- Ca3Hf6O9N4 in P3: ML-r²SCAN elastic stiffness constant C11 308 GPa
- InBe2Si2N5 in P21, monoclinic: ML-r²SCAN elastic stiffness constant C11 413 GPa
- Cu2Sr3Cs2Sb2S10 in C2/m, monoclinic: ML-r2SCAN+rVV10 elastic stiffness constant C11 57 GPa
- Rh9Eu3Li2C12N3 in P2/m, monoclinic: ML-r²SCAN elastic stiffness constant C11 234 GPa
- CaSr8Mg3 in P-31m, trigonal: ML-r²SCAN elastic stiffness constant C11 27 GPa
- BiLa2AsTe2 in P-4m2, tetragonal: ML-r2SCAN+rVV10 elastic stiffness constant C11 104 GPa
- Co4Pd in I4/m: ML-r²SCAN elastic stiffness constant C11 281 GPa
- MgZn4 in C2/m, monoclinic: ML-r²SCAN elastic stiffness constant C11 101 GPa
- Ni6Zn5V in Immm: ML-r²SCAN elastic stiffness constant C11 253 GPa
- AlIn2Sr5 in I4/mcm, tetragonal: ML-r²SCAN elastic stiffness constant C11 38 GPa
- NiMnScSi2 in I-4m2, tetragonal: ML-r²SCAN elastic stiffness constant C11 209 GPa
- Eu6Gd8Te14Au3Se3 in R-3m: ML-r2SCAN+rVV10 elastic stiffness constant C11 86 GPa
- Al3PdLa2 in R-3m, rhombohedral: ML-r²SCAN elastic stiffness constant C11 131 GPa
- Ga2CaC in C2/m: ML-r²SCAN elastic stiffness constant C11 119 GPa
- Sc6PSe5 in C2/m, monoclinic: ML-r²SCAN elastic stiffness constant C11 145 GPa
- Eu5Na6K4Si5S20 in I222, orthorhombic: ML-r2SCAN+rVV10 elastic stiffness constant C11 66 GPa
- TiNiLiO4 in Imma, orthorhombic: ML-r2SCAN+U elastic stiffness constant C11 258 GPa
- PtMg2Y in Cmcm, orthorhombic: ML-r²SCAN elastic stiffness constant C11 101 GPa
- BaSrYSn in P4bm: ML-r²SCAN elastic stiffness constant C11 48 GPa
- Mg2Zn3Pd4 in R-3m, rhombohedral: ML-r²SCAN elastic stiffness constant C11 202 GPa
- Sr4CuSi8Pd3Pt4 in P-6, hexagonal: ML-r²SCAN elastic stiffness constant C11 178 GPa
- Cu5Tl3Te3Se3 in R-3m, rhombohedral: ML-r2SCAN+rVV10 elastic stiffness constant C11 62 GPa
- C7Li3N2NaO6 in P21/c, monoclinic: ML-r2SCAN+rVV10 elastic stiffness constant C11 56 GPa
- Ca2MnVO6 in P21/m: ML-r2SCAN+U elastic stiffness constant C11 278 GPa